Machine-learning estimates, not calculations

We ran estimated DFT-HSE06 on the Be–Be complex (BeZn–BeZn) in zinc-blende SeZn (No. 216) and found that its binding energy (positive if they attract) (Fermi level at the valence band's top) is 0.01 eV. When the Ni–Y complex (Niᵢ–Y_Ga) in wurtzite GaN is calculated with estimated DFT-HSE06, the binding energy (positive if they attract) (Y_Ga(0) + Ni_i(+1) → Y_Ga–Ni_i(+1)) is 0.2 eV. When Mn on Al's site next to O on N's site in wurtzite AlN (P63mc) is calculated with surrogate DFT-HSE06, the binding energy (positive if they attract) (Mn_Al(-1) + O_N(-1) → Mn_Al–O_N(-2)) is 0.43 eV. We ran ML-DFT-HSE06 on the Fe–Ag complex (Feᵢ–Ag_Hf) in o-HfO₂ (No. 29) and found that its binding energy (positive if they attract) (Ag_Hf(-3) + Fe_i(+1) → Ag_Hf–Fe_i(-2)) is 1.27 eV. When the Mn–Co complex (Mnᵢ–Coᵢ) in Si-I is calculated with estimated DFT-HSE06, the binding energy (positive if they attract) (Co_i(+1) + Mn_i(+1) → Co_i–Mn_i(+2)) is 0.06 eV. When S on O's site next to Zr on Ti's site in anatase TiO2 (I41/amd) is calculated with estimated DFT-HSE06, the binding energy (positive if they attract) (S_O(+6) + Zr_Ti(0) → S_O–Zr_Ti(+6)) is -0.08 eV. We ran ML-DFT-HSE06 on the Mg–Ge complex (MgIn–GeZn) in monoclinic GaInO₄Zn (No. 10) (an ordered alloy) and found that its binding energy (positive if they attract) (Fermi level at the valence band's top) is 0.07 eV. When C on Zr's site next to Nb on Zr's site in monoclinic ZrO2 (P21/c) is calculated with surrogate DFT-HSE06, the binding energy (positive if they attract) (C_Zr(-1) + Nb_Zr(0) → C_Zr–Nb_Zr(-1)) is 0.68 eV. We ran estimated DFT-HSE06 on the Mn–Ag complex (Mnᵢ–Ag_Hf) in hafnon (HfO₄Si) and found that its binding energy (positive if they attract) (Ag_Hf(-1) + Mn_i(+3) → Ag_Hf–Mn_i(+2)) is 3.36 eV. When the Co–Ti complex (Coᵢ–Ti_Ga) in β-Ga₂O₃ is calculated with ML-DFT-HSE06, the binding energy (positive if they attract) (between neutral defects) is 0 eV. We ran ML-DFT-HSE06 on the Ti–Cd complex (TiAl–CdAl) in alpha-Al₂O₃ (No. 167) and found that its binding energy (positive if they attract) (Fermi level at the valence band's top) is -0.17 eV. When Na on Cd's site next to S on Te's site in zinc-blende CdTe (F-43m) is calculated with surrogate DFT-HSE06, the binding energy (positive if they attract) (Fermi level at mid-gap) is 0.39 eV. We ran surrogate DFT-HSE06 on interstitial As next to interstitial Na in zinc-blende AlAs (F-43m) and found that its binding energy (positive if they attract) (As_i(-1) + Na_i(+1) → As_i–Na_i(0)) is 0.83 eV. When the O–F complex (Oᵢ–F_Si) in 4H-CSi is calculated with ML-estimated DFT-HSE06, the binding energy (positive if they attract) (Fermi level at mid-gap) is 3.57 eV. When N on O's site next to Sn on Zn's site in wurtzite ZnO (P63mc) is calculated with ML-estimated DFT-HSE06, the binding energy (positive if they attract) (N_O(-1) + Sn_Zn(+2) → N_O–Sn_Zn(+1)) is 1.81 eV. When Mg on W's site next to Ta on W's site in 2H-WS2 (P63/mmc) is calculated with estimated DFT-HSE06, the binding energy (positive if they attract) (Mg_W(-3) + Ta_W(-1) → Mg_W–Ta_W(-4)) is -1.51 eV. When Ba on Ga's site next to Ga on As's site in zinc-blende GaAs (F-43m) is calculated with estimated DFT-HSE06, the binding energy (positive if they attract) (Ba_Ga(-1) + Ga_As(0) → Ba_Ga–Ga_As(-1)) is 0.78 eV. When the Mg–Al complex (MgGe–AlGe) in alpha-quartz GeO₂ is calculated with estimated DFT-HSE06, the binding energy (positive if they attract) (Al_Ge(0) + Mg_Ge(0) → Al_Ge–Mg_Ge(0)) is 1.34 eV. When the Ti–Al complex (TiSn–AlSn) in cassiterite (O₂Sn) is calculated with ML-predicted DFT-HSE06, the binding energy (positive if they attract) (Al_Sn(0) + Ti_Sn(+1) → Al_Sn–Ti_Sn(+1)) is 0.47 eV. When the Lu–Be complex (LuB–BeB) in hexagonal BN is calculated with estimated DFT-HSE06, the binding energy (positive if they attract) (Fermi level at the conduction band's bottom) is -0.09 eV. When interstitial H next to interstitial Na in α-quartz SiO2 (P3221) is calculated with ML-DFT-HSE06, the binding energy (positive if they attract) (between neutral defects) is 4.47 eV. We ran ML-predicted DFT-HSE06 on the Li–Ga complex (LiIn–GaP) in cubic InP (No. 216) and found that its binding energy (positive if they attract) (Ga_P(0) + Li_In(-2) → Ga_P–Li_In(-2)) is 0.53 eV. We ran ML-estimated DFT-HSE06 on the Ta–Cd complex (TaGa–CdGa) in zinc-blende GaP (No. 216) and found that its binding energy (positive if they attract) (Fermi level at the valence band's top) is 0.72 eV. When the Mn–Ge complex (Mnᵢ–Geᵢ) in diamond-cubic Ge (No. 227) is calculated with ML-DFT-HSE06, the binding energy (positive if they attract) (Ge_i(0) + Mn_i(+1) → Ge_i–Mn_i(+1)) is 1.43 eV.